Estimates from a network trained on simulations for possibly hypothetical materials (not simulated directly).

ML-HSE06 hybrid DFT run on K3AcN2 in Ia-3, #206 finished: estimated band gap = 1.1 eV
ML-HSEsol run on BaZrP2 in I-42d, #122 finished: estimated band gap = 1.4 eV